Estimates for ideal, clean interfaces

ML-estimated r2SCAN+rVV10 run on P213 FeSi(110)/C2/m HgCdO2(010) interface finished: separation work = 2.7 J/m²
ML-estimated r2SCAN+rVV10 run on Fd-3m ZrMo2(110)/R-3m RbLaS2(0001) interface (remark: this method failed a lab check: work of separation) finished: separation work = 0.4 J/m²
ML-estimated r2SCAN+rVV10 run on P4/mbm Hf3Si2(100) on Cmcm TaB(111) finished: separation work = 3.9 J/m²
ML-estimated r2SCAN+rVV10 run on Pnma SrCaSi(100)/R-3c FeBO3(10-11) interface finished: separation work = 2.2 J/m²
ML-estimated r2SCAN+rVV10 run on P-31m Ta2N(10-10)/P42/mnm MgTa2O6(101) interface (remark: this method failed a lab check: work of separation) finished: separation work = 2.2 J/m²
ML-estimated r2SCAN+rVV10 run on P63/mmc Re(0001)/Pm-3m CsHgF3(100) interface (remark: this method failed a lab check: work of separation) finished: separation work = 2.1 J/m²
ML-estimated r2SCAN+rVV10 run on Pbam Bi2Al4O9(001)/P21/m HfSe3(101) interface finished: separation work = 0.3 J/m²
ML-estimated r2SCAN+rVV10 run on R-3m HgIn(11-20)/P63/mmc Cr2AlC(10-10) interface finished: separation work = 1.5 J/m²
ML-estimated r2SCAN+rVV10 run on Im-3m Na(110)/I4/mmm La2O2Te(103) interface (remark: this method failed a lab check: work of separation) finished: separation work = 0.5 J/m²
ML-estimated r2SCAN+rVV10 run on Pnma NiGe(001)/I4/mmm TiGa3(001) interface finished: separation work = 2.6 J/m²
ML-estimated r2SCAN+rVV10 run on Pd(001)/rock salt-type NaF(110) stack (remark: this method failed a lab check: a work of adhesion's change between two substrates) finished: ideal work of separation (W_sep) = 0.7 J/m²
ML-estimated r2SCAN+rVV10 run on Pm-3m TaIr3(100) on P4/nmm WO3(001) (remark: this method failed a lab check: work of separation) finished: separation work = 1.7 J/m²
ML-estimated r2SCAN+rVV10 run on Y(0001) on NiSi2(111) (fluorite structure) (remark: this method has passed no lab check, and failed one on pairs that react) finished: ideal work of separation (W_sep) = 3 J/m²
ML-estimated r2SCAN+rVV10 run on I-42m V3S(110)/F-43m ScPdSb(100) interface (remark: this method failed a lab check: work of separation) finished: separation work = 1.9 J/m²
ML-estimated r2SCAN+rVV10 run on Al3Sc(111)/Pb-terminated tetragonal perovskite-type PbTiO3(100) stack (remark: this method failed a lab check: a work of adhesion's change between two substrates) finished: ideal work of separation (W_sep) = 0.9 J/m²
ML-estimated r2SCAN+rVV10 run on Fm-3m LaMg3(110)/Fd-3m LaPt2(110) interface finished: separation work = 2.7 J/m²
ML-estimated r2SCAN+rVV10 run on Cmcm YSi(001) on Pnma Cr3C(001) finished: separation work = 3.4 J/m²
ML-estimated r2SCAN+rVV10 run on Fd-3m MgAl2O4(110)/Fm-3m SrF2(110) interface finished: separation work = 1.1 J/m²
ML-estimated r2SCAN+rVV10 run on R-3m NaHoS2(10-14)/Immm RbO(001) interface finished: separation work = 0.3 J/m²
ML-estimated r2SCAN+rVV10 run on P63/mmc AuSn(10-10) on Pa-3 CuS2(100) finished: separation work = 0.8 J/m²
ML-estimated r2SCAN+rVV10 run on Pnma NiGe(101)/I41md NbP(101) interface finished: separation work = 3.1 J/m²
ML-estimated r2SCAN+rVV10 run on Pm-3m TbHg(100)/Pm-3n Nb3Au(100) interface finished: separation work = 3.4 J/m²
ML-estimated r2SCAN+rVV10 run on Cmcm NbB(001)/I4/m Ta4N5(100) interface finished: separation work = 3.2 J/m²
ML-estimated r2SCAN+rVV10 run on P6/mmm YbSi2(11-21) on Pnnm Ti2Se(100) finished: separation work = 2.9 J/m²
ML-estimated r2SCAN+rVV10 run on Fm-3m Co2FeGa(100)/Cmcm HfGe2(010) interface finished: separation work = 3.8 J/m²
ML-estimated r2SCAN+rVV10 run on Pm-3m Ti3InN(100)/P42/mnm MnO2(110) interface (remark: this method failed a lab check: work of separation) finished: separation work = 4 J/m²
ML-estimated r2SCAN+rVV10 run on Pm-3m FeRh(110)/Pc Ag2ZnSiS4(010) interface (remark: this method failed a lab check: work of separation) finished: separation work = 1.4 J/m²
ML-estimated r2SCAN+rVV10 run on Sc(0001) on Hf-ended SrHfO3(101) (orthorhombic perovskite structure) (remark: this method failed a lab check: a work of adhesion's change between two substrates) finished: ideal work of separation (W_sep) = 1.9 J/m²
ML-estimated r2SCAN+rVV10 run on Fm-3m Pt(100)/P-62m CaP(10-10) interface (remark: this method failed a lab check: work of separation) finished: separation work = 3.4 J/m²
ML-estimated r2SCAN+rVV10 run on P6/mmm HfB2(0001)/Fd-3m Si(100) interface (remark: this method failed a lab check: work of separation) finished: separation work = 4 J/m²
ML-estimated r2SCAN+rVV10 run on Pm-3m PaIr3(110)/Cmcm TiSi2(010) interface finished: separation work = 4.8 J/m²
ML-estimated r2SCAN+rVV10 run on Cu3Au(111)/HfO2(210) (polar orthorhombic hafnia type) stack (remark: this method failed a lab check: a work of adhesion's change between two substrates) finished: ideal work of separation (W_sep) = 1 J/m²